According to ML-r2SCAN+U, AlPd6O8Cl (space group Fm-3m, No. 225) has a shear modulus of 52 GPa. According to ML-r2SCAN+D4, AgLuS2 (space group R-3m, No. 166) has a shear modulus of 17 GPa.